Estimated by a model fitted to DFT

We ran surrogate hybrid DFT (HSE06) on a F_Si-B_Si pair in zinc-blende Si0.5Ge0.5 (alloy in an ordered configuration) and found that its binding energy (positive if they attract) (between neutral defects) is 1.11 eV.
We ran ML-DFT (r2SCAN) on Ge migration by the interstitial mechanism in In2O3 (Ia-3) (bixbyite, charge +4) and found that its migration barrier is 1.48 eV.
We ran surrogate hybrid DFT (HSE06) on Fe on Ga's site next to Se on N's site in wurtzite GaN (P63mc) and found that its binding energy (positive if they attract) (Fe_Ga(-1) + Se_N(+1) → Fe_Ga–Se_N(0)) is 0.94 eV.
We ran estimated hybrid DFT (HSE06) on a Co_i-B_C pair in 4H-SiC and found that its binding energy (positive if they attract) (B_C(-1) + Co_i(+1) → B_C–Co_i(0)) is 1.09 eV.
When an O_i-Te_O pair in alpha-Al2O3 (R-3c, no. 167) is calculated with surrogate hybrid DFT (HSE06), the binding energy (positive if they attract) (Te_O(+3) + O_i(+1) → Te_O–O_i(+4)) is 1.57 eV.
We ran ML-hybrid DFT (HSE06) on a N_i-Al_Mo pair in 2H-MoS2 (P6_3/mmc, no. 194) and found that its binding energy (positive if they attract) (Fermi level at the valence band's top) is 1.33 eV.
We ran ML-hybrid DFT (HSE06) on an O_i-Sc_Si pair in α-quartz SiO2 (remark: shallow levels aren't counted) and found that its transition level below conduction band (-2/-3) is 2.68 eV.
When a F_i-Sb_Zn pair in wurtzite ZnO (P6_3mc, no. 186) is calculated with surrogate hybrid DFT (HSE06), the binding energy (positive if they attract) (between neutral defects) is 2.78 eV.
We ran surrogate DFT (r2SCAN) on As migration by the vacancy mechanism in TaC (Fm-3m) (rock-salt, on C's site, paired with a vacancy of C) and found that its migration barrier is 3.9 eV.
We ran ML-predicted hybrid DFT (HSE06) on a P_Zr-C_O pair in m-ZrO2 and found that its binding energy (positive if they attract) (C_O(-2) + P_Zr(+1) → C_O–P_Zr(-1)) is 2.25 eV.
When a Cl_i-Te_O pair in wurtzite BeO is calculated with ML-predicted hybrid DFT (HSE06), the binding energy (positive if they attract) (Te_O(0) + Cl_i(-1) → Te_O–Cl_i(-1)) is 1.4 eV.
When a Li_i-B_In pair in InGaZnO4 (P2/m, no. 10) (alloy in an ordered configuration) is calculated with ML-hybrid DFT (HSE06) (remark: shallow levels aren't counted), the transition level above valence band (+2/+1) is 0.09 eV.